Approximate values: calculated results with some random noise added.

For Sc incorporated on Al or In sites at the In0.5Al0.5As/InP(001) heterojunction interface (1.43×10¹⁴/cm²), the approximate HSE06 energy difference ΔE (In site in the bulk-like region of InP minus main interfacial site) is about 0.03 eV.
The predicted migration energy barrier Em parallel to the (0 0 1) plane for B_{i} diffusion in hexagonal WS2 (P6_3/mmc, hexagonal, bulk 2H, -1 charge state), using approximate HSE06, is about 1.27 eV.
For the phosphorus-vacancy pair (PGe–VGe) in alpha-Ge, the (−1/−2) level relative to the valence band maximum at the approximate r2SCAN level of theory is 0.2 eV.
[approximate HSE06] The donor ionization energy (+1/0) for hafnium-site tin (SnHf) in monoclinic HfO2 (P2_1/c, monoclinic) is 5.71 eV.
Within approximate HSE06, the migration energy barrier Em parallel to the (0 0 1) plane for the boron–vacancy pair moving on the silicon sublattice in hexagonal SiC (P6_3mc, hexagonal, 4H, neutral, unpaired electrons: 1) comes to 7.2 eV.
For the yttrium-vacancy pair (YHf–VO) in monoclinic HfO2, approximate r2SCAN gives the lowest obtained energy ΔE_min at 3.57 Å defect spacing and charge +1, measured from the closest-pair configuration as 0.3 eV.
Question: For C on As's site next to a vacancy of Al in zinc-blende AlAs (F-43m) (remark: C_As–v_Al can rearrange into a lower defect), what is the (−2/−3) level relative to the valence band maximum in approximate HSE06? Answer: about 1.59 eV.
The hole barrier from the first layer into the second layer that approximate dielectric-dependent hybrid with spin–orbit coupling assigns to the KTaxNb1−xO3 (x = 0.75)/Y0.5Bi0.5Al0.25Sc0.75O3 heterojunction on a (001) Y0.5Bi0.5Al0.25Sc0.75O3 substrate is -1.2 eV.
Question: For the Hf3Si2(110) (P4/mbm)/ZnGa2S4(100) (I-4) interface (remark: this method failed a lab check: a barrier's change between two metals on one substrate), what is the EF − Ev at the interface in approximate r2SCAN+rVV10 with HSE06 band edges? Answer: 3.0 eV.
In the approximate HSE06 description of Zn substituting for Ge or Si at the Ge/Si(001) heterointerface (1.69×10¹⁴/cm²), the transfer energy from bulk Si to bulk Ge is about -1.1 eV.
Applied to Pb(111)/CoSi2(111), approximate r2SCAN+rVV10 gives the interface separation energy as 1.82 J m-2.
For Mg incorporated on Ge or Si sites at the boundary between the Si0.75Ge0.25 layer and the underlying Si(001) (1.69×10¹⁴/cm²) (remark: the alloy is an ordered stand-in), approximate HSE06 gives the dopant energy difference (Si0.75Ge0.25 interior minus Si interior) as about -0.2 eV.
According to approximate r2SCAN, the binding energy between a solute atom and a vacancy (positive if favourable) for the chromium–vacancy pair moving on the molybdenum sublattice in cubic Mo (Im-3m, cubic, bcc) equals about 0.0 eV.
According to approximate r2SCAN, the lowest obtained energy ΔE_min at 3.73 Å defect spacing and charge +1, measured from the closest-pair configuration for the indium-vacancy pair (InHf–VO) in baddeleyite-type HfO2 equals 0.7 eV.
Approximate r2SCAN+rVV10 interface separation energy for Cd(0001) on Si-ended Mo3Si(110) (A15 structure): about 1.76 J m-2.
With approximate HSE06, the metastable (0/−1) level's depth below the conduction band minimum for the indium-hydrogen pair (In_{Ga}–H_{i}) in wurtzite GaN (P6_3mc, hexagonal) is about 1.4 eV.
